Surrogate-model predictions

crystal; case; functional; migration barrier [eV]
4H-SiC; diffusion of the Bi_Si-V_Si complex, triply positive; estimated DFT-r2SCAN; 5.96
tetragonal ZrO2; Cr_i diffusion, doubly positive; ML-predicted DFT-r2SCAN; 2.2
zinc-blende BAs; Au_i diffusion, singly negative; ML-estimated DFT-HSE06; 1.47